Estimated by a model fitted to DFT

[ML-predicted r²SCAN+rVV10] Ba(110) on HfO2(001) (baddeleyite structure) (remark: this method failed a lab check: a work of adhesion's change between two substrates): work of separation = 1.31 J/m²
[ML-predicted r²SCAN+rVV10] HgIn(11-20) deposited on CaMgC2O6(10-14) (remark: this method failed a lab check: work of separation): work of separation = 0.36 J/m²